# Neural-network predictions for real and hypothetical materials (not first-principles results)

ML-r2SCAN gives HgSeF₆ [Fm-3m] (remark: without LO-TO splitting) a highest-frequency Γ mode without LO–TO splitting of 514 cm-1.
ML-r2SCAN+rVV10 gives the Cs₃Sr₂US₆ (510) surface [C2/m] a surface energy γ of 0.5 J/m^2.